Surrogate-model predictions

- NiSb<sub>2</sub>(110)/InGaAs<sub>2</sub>(100) [zincblende (110)] interface: ML-predicted r²SCAN+rVV10 (remark: this method failed a lab check: work of separation) ideal work of separation (W<sub>sep</sub>) 1.15 J m⁻²
- FeNi(100)/MoO<sub>3</sub>(100) interface: ML-predicted r²SCAN+rVV10 (remark: this method failed a lab check: work of separation) ideal work of separation (W<sub>sep</sub>) 2.22 J m⁻²
- Pd(001) on SiO2(100) (rutile structure): ML-predicted r²SCAN+rVV10 (remark: this method failed a lab check: a work of adhesion's change between two substrates) separation work 0.52 J m⁻²
- BaSrTi<sub>2</sub>O<sub>6</sub>(100) [perovskite (110)]/Sb<sub>2</sub>Se<sub>3</sub>(100) interface: ML-predicted r²SCAN+rVV10 ideal work of separation (W<sub>sep</sub>) 0.46 J m⁻²
- I4/mmm Gd2BiO2(101) on I-42d AgGaTe2(101): ML-predicted r²SCAN+rVV10 (remark: this method failed a lab check: work of separation) ideal work of separation (W<sub>sep</sub>) 0.83 J m⁻²
- P-6m2 NbN(10-10) on I4/mcm Pt3Ge(211): ML-predicted r²SCAN+rVV10 ideal work of separation (W<sub>sep</sub>) 2.13 J m⁻²
- Zr(0001) on MoO2(−101) (tugarinovite structure): ML-predicted r²SCAN+rVV10 (remark: this method has passed no lab check, and failed one on pairs that react) separation work 3.96 J m⁻²
- Ga<sub>2</sub>AsP(112) [zincblende (110)]/AgI(110) interface: ML-predicted r²SCAN+rVV10 ideal work of separation (W<sub>sep</sub>) 0.55 J m⁻²
- Bi(0001)/AlN(11−20) (wurtzite type) interface: ML-predicted r²SCAN+rVV10 (remark: this method failed its lab check) separation work 0.5 J m⁻²
- K<sub>2</sub>Pt(110)/BiO<sub>2</sub>(100) interface: ML-predicted r²SCAN+rVV10 ideal work of separation (W<sub>sep</sub>) 1.44 J m⁻²
- MgTe<sub>2</sub>O<sub>5</sub>(110)/Zr<sub>3</sub>GeO<sub>8</sub>(101) interface: ML-predicted r²SCAN+rVV10 ideal work of separation (W<sub>sep</sub>) 1.01 J m⁻²
- I-4 Ni3P(110) on Fm-3m Mg2Si(110): ML-predicted r²SCAN+rVV10 (remark: this method failed a lab check: work of separation) ideal work of separation (W<sub>sep</sub>) 2.1 J m⁻²